These calculated values have been blurred a little, so none is exact

Q: What does approximate r2SCAN give for mobile interstitial Pt with charge +2 in rock-salt MgO?
A: The migration barrier (in all three dimensions) is 0.54 eV.

Q: What does approximate HSE06 give for a complex of an Al_Zr substitution and gallium at a zirconium site in monoclinic ZrO2 (remark: the host may rearrange around Al_Zr–Ga_Zr(+1); the host may rearrange around Al_Zr(+1))?
A: The complex binding energy, Al_Zr(+1) + Ga_Zr(0) → Al_Zr–Ga_Zr(+1) is 1.83 eV.

Task: estimate the approximate HSE06 result for fluorine at a sulfur site paired with a vacant sulfur site in molybdenite (MoS2) (space group P63/mmc).
Answer: binding energy with pair and constituents neutral 0.39 eV

Q: What does approximate HSE06 give for the C_O-La_Hf complex in polar orthorhombic HfO2?
A: The binding energy (Fermi level at mid-gap) is 1.31 eV.

Task: estimate the approximate HSE06 result for Mg on the Al sublattice and a single Ga atom replacing Al side by side in α-Al2O3 (space group R-3c).
Answer: binding energy (positive if they attract) (between neutral defects) -0.09 eV

Q: What does approximate HSE06 give for Al on Ga's site next to a vacancy of Ga in monoclinic Ga2O3 (remark: the host may rearrange around Al_Ga–v_Ga(-2); Al_Ga–v_Ga can rearrange into a lower defect)?
A: The charge transition level (-2/-3) below the conduction band minimum is 2.06 eV.

Task: estimate the approximate HSE06 result for beryllium at an aluminum site next to the aluminum vacancy in wurtzite AlN (remark: Be_Al–v_Al can rearrange into a lower defect).
Answer: ε(0/-1) referenced to the valence band edge 1.8 eV

Q: What does approximate HSE06 give for interstitial H in zinc-blende GaSb (remark: the host may rearrange around H_i(-1))?
A: The +1/-1 charge-state transition energy above the VBM is 0.9 eV.

Task: estimate the approximate HSE06 result for a single O vacancy and an empty O lattice site side by side in zircon-type ZrSiO4.
Answer: CBM-referenced depth of ε(+4/+1) 2.87 eV

Task: estimate the approximate HSE06 result for Li on Zn's site next to a vacancy of In in InGaZnO4 (space group P2/m) (an ordered alloy) (remark: Li_Zn–v_In(+1) can rearrange into a lower defect; the host may rearrange around Li_Zn–v_In(+1); a lower state of Li_Zn–v_In(+1) may be missing; Li_Zn–v_In can rearrange into a lower defect; the host may rearrange around v_In(0)).
Answer: energy lowering upon pairing, Li_Zn(+1) + v_In(0) → Li_Zn–v_In(+1) 0.75 eV

Q: What does approximate HSE06 give for the 1NN complex of Be at a site normally held by C with the Be_C substitutional defect in diamond (C)?
A: The 0/-1 level, VBM-referenced is 1.29 eV.

Task: estimate the approximate HSE06 result for the 1NN complex of an extra H atom between lattice sites with the Hf_Y substitutional defect in C-type Y2O3.
Answer: binding energy (attraction positive) for Hf_Y(0) + H_i(-1) → Hf_Y–H_i(-1) 0.28 eV

Q: What does approximate HSE06 give for a F atom occupying an O site next to a Ge atom occupying a La site in hexagonal La2O3 (space group P-3m1)?
A: The stabilization energy of the pair in F_O(+1) + Ge_La(+1) → F_O–Ge_La(+2) is 0.1 eV.

Task: estimate the approximate HSE06 result for substitutional tellurium on the silicon sublattice beside platinum on the silicon site in diamond cubic Si (space group Fd-3m).
Answer: +1/0 level, VBM-referenced 0.97 eV

Q: What does approximate r2SCAN give for In on interstitial sites with charge +1 in YOF (rhombohedral)?
A: The kinetic barrier to long-range diffusion (within the (0 0 1) plane) is 1.98 eV.

Q: What does approximate HSE06 give for a nearest-neighbor pair of O in place of one C atom and B at a Si site in 3C-SiC?
A: The binding energy for B_Si(-1) + O_C(+2) → B_Si–O_C(+1) is 2.11 eV.